Estimated by a model fitted to DFT

1. Ho(10-10) on top of Pt<sub>2</sub>Ge(10-10): ML-predicted r2SCAN+rVV10 interface separation energy 4.2 J/m²
2. ZrSiS(001) on top of Pd<sub>13</sub>Te<sub>3</sub>(100): ML-predicted r2SCAN+rVV10 interface separation energy 1.5 J/m²
3. Fm-3m Pd(100) on Pm-3m VTc(110): ML-predicted r2SCAN+rVV10 interface separation energy 4.9 J/m²
4. I41/a BaMoO4(101) on R-3m KPrO2(0001): ML-predicted r2SCAN+rVV10 interface separation energy 0.7 J/m²
5. P63/mmc Ho(0001) on P63mc Ru7B3(0001): ML-predicted r2SCAN+rVV10 interface separation energy 4.7 J/m²
6. tetragonal MoO<sub>2</sub>(001) on top of Sr<sub>2</sub>Ge(100): ML-predicted r2SCAN+rVV10 (remark: this method failed a lab check: work of separation) interface separation energy 1.6 J/m²
7. Fd-3m LaPt2(110) on Fm-3m Li2Te(110): ML-predicted r2SCAN+rVV10 (remark: this method failed a lab check: work of separation) interface separation energy 1 J/m²
8. MgAu(110) on top of ZnGeAs<sub>2</sub>(110): ML-predicted r2SCAN+rVV10 (remark: this method failed a lab check: work of separation) interface separation energy 1.3 J/m²
9. Fm-3m Ir(111) on R-3m RbDyS2(10-11): ML-predicted r2SCAN+rVV10 (remark: this method failed a lab check: work of separation) interface separation energy 1.2 J/m²
10. Zr<sub>3</sub>Si(100) on top of RbLaO<sub>2</sub>(10-14): ML-predicted r2SCAN+rVV10 (remark: this method failed a lab check: work of separation) interface separation energy 1.4 J/m²
11. Sr<sub>2</sub>Sn(100) on top of BeSe(110): ML-predicted r2SCAN+rVV10 interface separation energy 0.6 J/m²
12. CaZnF<sub>4</sub>(001) on top of ZnSiN<sub>2</sub>(010): ML-predicted r2SCAN+rVV10 interface separation energy 2.3 J/m²
13. Ti<sub>6</sub>O(0001) on top of VP(10-10): ML-predicted r2SCAN+rVV10 interface separation energy 4.4 J/m²
14. P-4m2 AlInAs2(100) [zincblende (110)] on I-4 ZnGa2Te4(100): ML-predicted r2SCAN+rVV10 interface separation energy 0.5 J/m²
15. Fm-3m Co(100) on Pnma CaSnO3(010): ML-predicted r2SCAN+rVV10 (remark: this method failed a lab check: work of separation) interface separation energy 2.3 J/m²
16. Ir(111) in contact with TiO2-ended cubic perovskite-type SrTiO<sub>3</sub>(001): ML-predicted r2SCAN+rVV10 (remark: this method failed a lab check: a work of adhesion's change between two substrates) work of interfacial separation per unit area 1.5 J/m²